# Machine-learning estimates for known or invented materials (not calculations)

CsRhH₄ (C2/c, No. 15) / ML-r2SCAN meta-GGA / me*: 0.86 mₑ
BaIF (P4/nmm) / ML-r2SCAN+rVV10 / me*: 0.56 mₑ